Rough figures, taken from calculations and perturbed at random.

Estimated migration barrier (in all three dimensions) for diffusion of interstitial nitrogen in tantalum carbide (TaC) (Fm3̄m, rock-salt) (approximate r²SCAN): about 1.09 eV.
When Fm-3m ScB12(111) on P63/mmc Be(0001) is treated with approximate r2SCAN+rVV10, the work of separation is about 4.3 J/m².
For reference, the approximate r²SCAN lowest energy found relative to the nearest pair (charge -3, 4.52 Å apart) for the N_{O}–Sr_{Zr} complex in monoclinic ZrO₂ is -0.06 eV.
In the approximate r²SCAN description of Co migration by the vacancy mechanism in Ru (P63/mmc, hcp, on Ru's site, paired with a vacancy of Ru), the solute-vacancy binding energy (positive if they attract) is about 0.08 eV.
Property: transition level above valence band (0/-2); system: the Fᵢ–Fᵢ complex in alpha-quartz SiO₂ (remark: the host may rearrange around F_i–F_i(0)); approximate PBE0 value: 3.7 eV.
Using approximate PBE0, we find that the binding energy (positive if they attract) (Al_Si(0) + v_O(+2) → Al_Si–v_O(+2)) for the Al_{Si}–V_{O} complex in HfSiO₄ (I4₁/amd) is about 1.2 eV.
Turning to an YSi/ZnSe(001) Schottky junction (remark: this method failed a lab check: a barrier's change between two contacts on one III–V crystal; this method failed a lab check: a barrier's change between two nitrides or other such compounds on Si or Ge), the approximate r2SCAN with HSE06 band edges electron barrier amounts to about 0.8 eV.
According to approximate r2SCAN+rVV10, the work of separation for the AlGaAs₂(112) [zincblende (110)]/BiFeO₃(112̄0) interface equals 1.76 J/m².
For C on Ga's site next to a vacancy of Ga in wurtzite GaN (P63mc), the binding energy (positive if they attract) (between neutral defects) at the approximate HSE level of theory is about 4.06 eV.
The predicted binding energy (positive if they attract) (between neutral defects) for the S_{O}–Oᵢ complex in beta-Ga₂O₃, using approximate HSE, is 1.1 eV.
Modelling In in place of Al or Ga at the interface of AlAs on GaAs(001) (1.56×10¹⁴ per cm²) with approximate HSE, one finds that the segregation energy (from the interior of AlAs) is about 0.0 eV.
Method: approximate r2SCAN+rVV10; property: work of separation; structure: Immm RbO(011) on Fm-3m Mg2Ge(110); value: about 0.4 J/m².
The short answer is that the approximate r2SCAN+rVV10 with HSE06 band edges hole barrier for TbHg(110) deposited on As₂Se₃(010) (remark: this method failed a lab check: a barrier's change between two metals on one substrate; 4f levels left out) is about 0.7 eV.
According to approximate r²SCAN, the lowest energy found relative to the nearest pair (charge -4, 4.56 Å apart) for Hf on Zr's site next to a vacancy of Zr in monoclinic ZrO2 (P21/c) (remark: Hf_Zr–v_Zr can rearrange into a lower defect) equals about 0.02 eV.
The work of separation for the ZnO₂H₂(001)/Na₂Te(110) interface, according to approximate r2SCAN+rVV10, is 1.41 J/m².
Approximate r2SCAN+rVV10 with HSE06 band edges predicts the electron barrier from the lower sheet into the upper for the HfNBr/PtSe₂ vdW heterojunction to be about -0.1 eV.
Going by approximate r²SCAN, the upper bound on the migration barrier (in all three dimensions) for diffusion of interstitial helium in zirconium oxide (ZrO₂) (P2₁/c, monoclinic, charge state 0) should be about 3.12 eV.
